| Formula | Space group | Functional | Remark | Result |
|---|---|---|---|---|
| single-layer MoSSe (S side down)/Mg(10-10) | - | ML-r2SCAN+rVV10 with HSE06 band edges | this method failed a lab check | electron barrier 0.27 eV |
| amorphous tellurium strontium aluminum oxynitride (Sr/(Te+Sr+Al) = 0.36, Al/(Te+Sr+Al) = 0.09, N/(N+O) = 0.35) | - | an ML model of a learned potential | - | density 4.50 g/cm³ |
| AlInSrZn | F-43m | ML-r²SCAN | - | estimated band gap 0.00 eV |
| Na2PdC2 | P-3m1 | ML-r²SCAN | - | electronic permittivity by r2SCAN 6.42 |
| BeCa2IrO6 | R-3 | ML-r²SCAN | - | mean electron effective mass 1.19 m_e |
| amorphous Te54Ni46 oxide | - | ML-r2SCAN+rVV10 | a learned potential made the glass | formation energy -1.27 eV/atom |
| As14MgMo3Nb3OsPd | I-4m2 | ML-r²SCAN | - | bulk modulus 142 GPa |
| Sr3SiO(010) (Pnma) covered by ZnSnP2(110) (I-42d) | - | ML-r2SCAN+rVV10 with HSE06 band edges | - | valence offset (film less substrate) -0.71 eV |